Estimates for ideal, clean interfaces

We ran ML-estimated r2SCAN+rVV10 on a Sb(0001) coating on rutile-type RuO2(100) (remark: this method has passed no lab check, and failed one on pairs that react) and found that its interface separation energy is 0.7 J/m^2.
We ran ML-estimated r2SCAN+rVV10 on a Pt(110) [Fm-3m]/WN(10-10) [P-6m2] stack and found that its work of separation per unit area is 2.51 J/m^2.
When a MoSi2(101) [I4/mmm]/Zr2Si(211) [I4/mcm] stack is calculated with ML-estimated r2SCAN+rVV10, the work of separation per unit area is 3.66 J/m^2.
We ran ML-estimated r2SCAN+rVV10 on I4/mmm Sr3Ti2O7(001) on P4/mmm Ca3BN3(110) and found that its work of separation per unit area is 0.69 J/m^2.
When a Pt(001) coating on B-type pentoxide-type Nb2O5(110) is calculated with ML-estimated r2SCAN+rVV10 (remark: this method failed a lab check: a work of adhesion's change between two substrates), the interface separation energy is 1.13 J/m^2.
We ran ML-estimated r2SCAN+rVV10 on a RhTe(10-11) [P63/mmc]/CaF2(111) [Fm-3m] stack (remark: this method failed a lab check: work of separation) and found that its work of separation per unit area is 0.47 J/m^2.
When a Hf3Si2(100) [P4/mbm]/NbTe2(10-1) [C2/m] stack is calculated with ML-estimated r2SCAN+rVV10, the work of separation per unit area is 2.34 J/m^2.
When a Cr3Si(111) [Pm-3n]/TmIn3(111) [Pm-3m] stack is calculated with ML-estimated r2SCAN+rVV10, the work of separation per unit area is 3.22 J/m^2.
We ran ML-estimated r2SCAN+rVV10 on a Ba2Nb5O9(001) [P4/mmm]/Ba2NF(10-14) [R-3m] stack (remark: this method failed a lab check: work of separation) and found that its work of separation per unit area is 2.4 J/m^2.
We ran ML-estimated r2SCAN+rVV10 on Pnma IrGe(101) on P63/mmc Co(0001) and found that its work of separation per unit area is 3.76 J/m^2.
We ran ML-estimated r2SCAN+rVV10 on Im-3m K(111) on P63/mcm Hf5Si3(0001) and found that its work of separation per unit area is 1.12 J/m^2.
We ran ML-estimated r2SCAN+rVV10 on a VNi3(001) [I4/mmm]/HgF2(111) [Fm-3m] stack (remark: this method failed a lab check: work of separation) and found that its work of separation per unit area is 3.26 J/m^2.
We ran ML-estimated r2SCAN+rVV10 on Pm-3m ZrRh3(110) on Pnma Sr3SiO(100) (remark: this method failed a lab check: work of separation) and found that its work of separation per unit area is 2.55 J/m^2.
We ran ML-estimated r2SCAN+rVV10 on a TaO2(100) [P42/mnm]/YZn(100) [Pm-3m] stack and found that its work of separation per unit area is 2.03 J/m^2.
We ran ML-estimated r2SCAN+rVV10 on a MnIr(110) [P4/mmm]/V2O5(001) [P21/m] stack (remark: this method failed a lab check: work of separation) and found that its work of separation per unit area is 2.16 J/m^2.
When a PbSe(100) [Fm-3m]/RbHoSe2(0001) [R-3m] stack is calculated with ML-estimated r2SCAN+rVV10, the work of separation per unit area is 0.23 J/m^2.